{"compound": "rhombohedral Zr2Pd6BP", "space_group": "R-3m", "method": "ML-DFT-r2SCAN", "reflectance (550 nm) [%]": 51}
{"compound": "tetragonal Y2MgAgN", "space_group": "P4/mmm", "method": "ML-DFT-r2SCAN", "reflectance (550 nm) [%]": 36}